Estimates for ideal, clean interfaces

Formula; Theory; Remark; Interface separation energy [J/m^2]
orthorhombic molybdenum diphosphide (111) on top of cubic FeNi₃ (110); ML-estimated r2SCAN+rVV10; -; 3.79
I4/mcm Zr2Ni(211) on P63/mmc Nb2GaC(0001); ML-estimated r2SCAN+rVV10; -; 4.22
cubic Laves phase HfMo₂ (100) on top of tetragonal Cs₂HgO₂ (001); ML-estimated r2SCAN+rVV10; this method failed a lab check: work of separation; 1.41
cubic sodium selenide (111) on top of cubic cadmium selenide (110); ML-estimated r2SCAN+rVV10; -; 0.37
cubic LaZn (100) on top of hexagonal titanium monoselenide (101̄0); ML-estimated r2SCAN+rVV10; -; 1.63
P63mc InN(10-10) on Pm-3m ScF3(100); ML-estimated r2SCAN+rVV10; -; 0.98
Fm-3m Rh(111) on I4/mcm Ta5Ge3(110); ML-estimated r2SCAN+rVV10; -; 5.32
γ′-Cu₃Al (021) on top of bcc lithium (111); ML-estimated r2SCAN+rVV10; -; 2.09
P-62m TaN(10-11) on I-4 Ti3Ge(110); ML-estimated r2SCAN+rVV10; -; 3.64
hexagonal Ta₂AlC (0001) on top of hexagonal cadmium sulfide (0001)A; ML-estimated r2SCAN+rVV10; this method failed a lab check: work of separation; 3.22
Pm-3m HoTl(100) on Im-3m Ir3Ge7(100); ML-estimated r2SCAN+rVV10; -; 3.18
hexagonal zirconium (0001) on top of monoclinic gallium(III) sulfide (010); ML-estimated r2SCAN+rVV10; this method failed a lab check: work of separation; 2.32